TlAsO$_{3}$ [No. 148], (11$\bar{2}$0)-oriented surface; ML-r2SCAN; ionization potential: 6.13 eV